AlAs/Si0.25Ge0.75 on Si0.3125Ge0.6875(110) by ML-HSE06 + SOC (remark: this method failed a lab check) -> conduction band lineup (Si0.25Ge0.75 measured from AlAs) 0.10 eV
Hg0.25Zn0.4375Cd0.3125Se/ZnSe0.75Te0.25 on Si0.25Ge0.75(110) by ML-HSE06 + SOC (remark: this method failed a lab check) -> conduction band lineup (ZnSe0.75Te0.25 measured from Hg0.25Zn0.4375Cd0.3125Se) 0.90 eV
In0.5625Ga0.4375P/GaAs0.375P0.625 heterojunction, strained to GaAs (001) by ML-HSE06 + SOC (remark: this method failed a lab check) -> conduction band lineup (GaAs0.375P0.625 measured from In0.5625Ga0.4375P) 0.10 eV
In0.8125Ga0.1875As0.375P0.625/In0.3125Ga0.6875As heterojunction, strained to GaAs (001) by ML-HSE06 + SOC (remark: this method failed a lab check) -> conduction band lineup (In0.3125Ga0.6875As measured from In0.8125Ga0.1875As0.375P0.625) -0.03 eV
Ge/Si0.84375Ge0.15625 heterojunction, strained to InP (001) by ML-HSE06 + SOC (remark: this method failed a lab check) -> conduction band lineup (Si0.84375Ge0.15625 measured from Ge) -0.34 eV
Sb/Si0.9375Sn0.0625 heterojunction, strained to Si0.5Ge0.5 (001) by ML-HSE06 + SOC (remark: this method failed a lab check) -> conduction band lineup (Si0.9375Sn0.0625 measured from Sb) -0.35 eV
AlAs0.4375Sb0.5625/In0.5625Al0.0625Ga0.375P heterojunction, strained to In0.6875Ga0.3125As (001) by ML-HSE06 + SOC (remark: this method failed a lab check) -> conduction band lineup (In0.5625Al0.0625Ga0.375P measured from AlAs0.4375Sb0.5625) -0.47 eV
Zn0.5Mg0.5S0.0625Se0.9375/Cd0.3125Mg0.6875S on Zn0.375Cd0.625Se(001) by ML-HSE06 + SOC (remark: this method failed a lab check) -> conduction band lineup (Cd0.3125Mg0.6875S measured from Zn0.5Mg0.5S0.0625Se0.9375) -0.07 eV
In0.6875Ga0.3125As/AlAs0.0625Sb0.9375 heterojunction, strained to In0.75Ga0.25P (110) by ML-HSE06 + SOC (remark: this method failed a lab check) -> conduction band lineup (AlAs0.0625Sb0.9375 measured from In0.6875Ga0.3125As) 0.54 eV
In0.9375Ga0.0625As/In0.0625Al0.6875Ga0.25As0.5625Sb0.4375 heterojunction, strained to GaP (001) by ML-HSE06 + SOC (remark: this method failed a lab check) -> conduction band lineup (In0.0625Al0.6875Ga0.25As0.5625Sb0.4375 measured from In0.9375Ga0.0625As) 0.51 eV
Al0.625Ga0.375P/Zn0.8125Cd0.1875Se0.875Te0.125 on Zn0.75Cd0.25Se(001) by ML-HSE06 + SOC (remark: this method failed a lab check) -> conduction band lineup (Zn0.8125Cd0.1875Se0.875Te0.125 measured from Al0.625Ga0.375P) 0.02 eV
GaP0.375Sb0.625/InP heterojunction, strained to AlAs0.6875Sb0.3125 (001) by ML-HSE06 + SOC (remark: this method failed a lab check) -> conduction band lineup (InP measured from GaP0.375Sb0.625) -0.44 eV
Zn0.3125Cd0.6875Se/In0.375Ga0.625As0.8125Sb0.1875 heterojunction, strained to AlSb (001) by ML-HSE06 + SOC (remark: this method failed a lab check) -> conduction band lineup (In0.375Ga0.625As0.8125Sb0.1875 measured from Zn0.3125Cd0.6875Se) -0.30 eV
CdSe0.375Te0.625/ZnTe on CdTe(001) by ML-HSE06 + SOC (remark: this method failed a lab check) -> conduction band lineup (ZnTe measured from CdSe0.375Te0.625) 0.72 eV
Cd0.5Mg0.5S0.9375Te0.0625/Zn0.375Mg0.625Se on In0.5Al0.5As(001) by ML-HSE06 + SOC (remark: this method failed a lab check) -> conduction band lineup (Zn0.375Mg0.625Se measured from Cd0.5Mg0.5S0.9375Te0.0625) 0.41 eV
GaAs0.5625Sb0.4375/Al0.0625Ga0.9375Sb heterojunction, strained to InP (110) by ML-HSE06 + SOC (remark: this method failed a lab check) -> conduction band lineup (Al0.0625Ga0.9375Sb measured from GaAs0.5625Sb0.4375) 0.33 eV